Learned estimates of DFT results for materials that may not exist.

ML-r2SCAN run on LaAlCu7Si2Ni3 (P2/m) finished: shear modulus of elasticity = 56 GPa
ML-r2SCAN run on Ti₁₄Mn₅Ga₃Cu₂₁Ag₂₁ (P3̄m1, #164) finished: shear modulus of elasticity = 38 GPa
ML-r2SCAN run on Ba₂Sr₃₀Ni₃Ag₁₅ (Pm, #6) finished: shear modulus of elasticity = 9 GPa
ML-PBEsol run on Hf₄SiFe₅Sn₄ (P4̄2m, #111) finished: shear modulus of elasticity = 74 GPa